Machine-learning estimates, not calculations

With ML-predicted r2SCAN+rVV10, we obtain for an orthorhombic AuSn<sub>4</sub> (001)/cubic NiMnSb (110) stack a work of separation of 1.5 J/m². Calculations on an α-Co<sub>2</sub>Si (101)/AlB2-type YbSi<sub>2</sub> (10-11) stack with ML-predicted r2SCAN+rVV10 yield a work of separation of 3.43 J/m². Calculations on a cubic CoSi (100)/face-centered cubic Pt (100) stack with ML-predicted r2SCAN+rVV10 yield a work of separation of 4.31 J/m². Calculations on an orthorhombic PtGe<sub>2</sub> (010)/hexagonal MoN (11-20) stack with ML-predicted r2SCAN+rVV10 yield a work of separation of 2.4 J/m². With ML-predicted r2SCAN+rVV10, we obtain for a rhombohedral AlF<sub>3</sub> (01-12)/orthorhombic GeSe (100) stack a work of separation of 0.22 J/m². With ML-predicted r2SCAN+rVV10, we obtain for a monoclinic CuAl (11-2)/cubic ScSb (100) stack a work of separation of 1.47 J/m². Calculations on a fcc Cu (100)/tetragonal MnIr (112) stack with ML-predicted r2SCAN+rVV10 yield a work of separation of 3.57 J/m². With ML-predicted r2SCAN+rVV10, we obtain for an orthorhombic Ni<sub>2</sub>Si (101)/tetragonal YSi<sub>2</sub> (001) stack a work of separation of 3.05 J/m². Calculations on a trigonal SrZn<sub>2</sub>As<sub>2</sub> (0001)/cubic Ge (111) stack with ML-predicted r2SCAN+rVV10 yield a work of separation of 1.43 J/m². With ML-predicted r2SCAN+rVV10, we obtain for a trigonal TiTe<sub>2</sub> (0001)/tetragonal PdHg (111) stack a work of separation of 1.08 J/m². Calculations on a cubic pyrochlore Ca<sub>2</sub>Nb<sub>2</sub>O<sub>7</sub> (110)/orthorhombic CaTiO<sub>3</sub> (100) stack with ML-predicted r2SCAN+rVV10 yield a work of separation of 0.9 J/m². Calculations on a rhombohedral RbNdS<sub>2</sub> (10-14)/rhombohedral CaCN<sub>2</sub> (01-12) stack with ML-predicted r2SCAN+rVV10 yield a work of separation of 0.47 J/m².